At the ML-r2SCAN+rVV10 level, double-layer BiOI (remark: this method failed a lab check) shows a separation work of 0.270 J/m2.
According to ML-r2SCAN+rVV10, double-layer TaTcTe₄ (remark: this method failed a lab check) has a separation work of 0.346 J/m2.
At the ML-r2SCAN+rVV10 level, bilayer TaRhS4 (remark: this method failed a lab check) shows a separation work of 0.332 J/m2.
At the ML-r2SCAN+rVV10 level, double-layer In₂Te₅ (remark: this method failed a lab check) shows a separation work of 0.283 J/m2.
At the ML-r2SCAN+rVV10 level, double-layer WCPH₃O₃ (remark: this method failed a lab check) shows a separation work of 0.271 J/m2.
According to ML-r2SCAN+rVV10, double-layer ZrTiO₄ (remark: this method failed a lab check) has a separation work of 0.411 J/m2.
At the ML-r2SCAN+rVV10 level, bilayer LiW2O2Br6 (remark: this method failed a lab check) shows a separation work of 0.243 J/m2.
At the ML-r2SCAN+rVV10 level, bilayer MgBi2Te4 (remark: this method failed a lab check) shows a separation work of 0.290 J/m2.
According to ML-r2SCAN+rVV10, bilayer CrSiTe3 (remark: this method failed a lab check) has a separation work of 0.274 J/m2.
According to ML-r2SCAN+rVV10, bilayer LuBiTe3 (remark: this method failed a lab check) has a separation work of 0.283 J/m2.
According to ML-r2SCAN+rVV10, bilayer Sb2S2Se (remark: this method failed a lab check) has a separation work of 0.297 J/m2.
According to ML-r2SCAN+rVV10, bilayer NbFeS4 (remark: this method failed a lab check) has a separation work of 0.353 J/m2.
At the ML-r2SCAN+rVV10 level, double-layer NbRhTe₄ (remark: this method failed a lab check) shows a separation work of 0.367 J/m2.
At the ML-r2SCAN+rVV10 level, double-layer ZnBi₂O₄ (remark: this method failed a lab check) shows a separation work of 0.448 J/m2.
At the ML-r2SCAN+rVV10 level, bilayer BiMnSeO6 (remark: this method failed a lab check) shows a separation work of 0.485 J/m2.
At the ML-r2SCAN+rVV10 level, double-layer YTe₂Se (remark: this method failed a lab check) shows a separation work of 0.387 J/m2.
According to ML-r2SCAN+rVV10, double-layer CrS (remark: this method failed a lab check) has a separation work of 0.407 J/m2.
According to ML-r2SCAN+rVV10, double-layer ZrCl₂ (remark: this method failed a lab check) has a separation work of 0.251 J/m2.
At the ML-r2SCAN+rVV10 level, bilayer Mg2In2S5 (remark: this method failed a lab check) shows a separation work of 0.325 J/m2.
At the ML-r2SCAN+rVV10 level, double-layer Na₂Pt(OH)₆ (remark: this method failed a lab check) shows a separation work of 0.620 J/m2.
According to ML-r2SCAN+rVV10, double-layer Bi₂Se₂Te (remark: this method failed a lab check) has a separation work of 0.292 J/m2.
At the ML-r2SCAN+rVV10 level, bilayer VTe2 (remark: this method failed a lab check) shows a separation work of 0.361 J/m2.
According to ML-r2SCAN+rVV10, double-layer Sn₃SiTe₆ (remark: this method failed a lab check) has a separation work of 0.313 J/m2.
At the ML-r2SCAN+rVV10 level, double-layer SbAsO₃ (remark: this method failed a lab check) shows a separation work of 0.358 J/m2.
At the ML-r2SCAN+rVV10 level, double-layer BiSe₂ (remark: this method failed a lab check) shows a separation work of 0.338 J/m2.
According to ML-r2SCAN+rVV10, double-layer CuTe (remark: this method failed a lab check) has a separation work of 0.344 J/m2.
According to ML-r2SCAN+rVV10, double-layer Nb₃SBr₇ (remark: this method failed a lab check) has a separation work of 0.248 J/m2.
According to ML-r2SCAN+rVV10, double-layer GaO(OH) (remark: this method failed a lab check) has a separation work of 0.821 J/m2.
At the ML-r2SCAN+rVV10 level, double-layer MnPS₃ (remark: this method failed a lab check) shows a separation work of 0.247 J/m2.
At the ML-r2SCAN+rVV10 level, double-layer AcS₂Se (remark: this method failed a lab check) shows a separation work of 0.337 J/m2.
At the ML-r2SCAN+rVV10 level, double-layer TaFeTe₄ (remark: this method failed a lab check) shows a separation work of 0.360 J/m2.